Compound & Symmetry & Case & Theory & Remark & Result \\
\hline
Ti3NiAl2N & Fd-3m & - & ML-r²SCAN & without LO-TO splitting & highest-frequency Γ mode without LO–TO splitting 580 cm⁻¹ \\
Sc3Cu4In4 & Immm & (011) surface & ML-RPBE & - & RPBE adsorption energy of H -0.24 eV \\
hexagonal W2MoSe6 & P63/mcm, no. 193 & - & ML-r²SCAN+rVV10 & - & predicted band gap 1.14 eV \\
amorphous As13Ge23Te64 & - & - & ML-r²SCAN+rVV10 & a learned potential made the glass & formation energy relative to the pure elements 0.08 eV per atom \\
P4/nmm CaHCl(001) on Fm-3m TiN(100) & - & - & ML-r²SCAN+rVV10 & this method failed a lab check & work of separation W_sep 0.46 J m⁻² \\
triclinic C7H7ClN2Se & P-1, no. 2 & - & ML-r²SCAN+rVV10 & - & predicted band gap 2.53 eV \\
Cu4SnTe2PbSe4 & Imm2 & - & ML-r²SCAN & - & predicted band gap 0.00 eV \\
P63/mmc Ti3Al(0001) on Cmc21 Si2N2O(010), fit 3 & - & - & ML-r²SCAN+rVV10 with HSE06 band edges & this method failed a lab check & barrier height ΦBn 3.26 eV \\
In2CaMg2P4 & C2/m & - & ML-r²SCAN+rVV10 & - & mh* 0.58 m0 \\
cubic Ni(111)/tetragonal SrWO4(112) & - & - & ML-r²SCAN+rVV10 with HSE06 band edges & this method failed a lab check & barrier height ΦBn 1.57 eV \\
monoclinic RhAuBi4 & C2/m, no. 12 & diffusion of interstitial Au, path: the easiest & ML-r²SCAN on a learned potential's paths & - & E_mig 0.34 eV \\
interface of PbZr0.5Sn0.5O3 with Ba0.5Pb0.5ZrO3, (001) orientation, at the in-plane lattice constant of KNb0.75Sb0.25O3 & - & - & an ML model of a dielectric-dependent hybrid+SOC & this method failed a lab check & Ec(Ba0.5Pb0.5ZrO3) - Ec(PbZr0.5Sn0.5O3) 0.90 eV \\